1. Si(100)/Ti$_2$Cu$_3$ interface, with N segregation: ML-r²SCAN with HSE06 band edges (remark: this method failed a lab check) Schottky barrier Φ$_n$ 0.38 eV
2. In2W3O12 in Pbcn, interstitial O, in the growth that favours it most: ML-r²SCAN with HSE06 band edges (remark: further charges may be stable) midgap formation energy 2.46 eV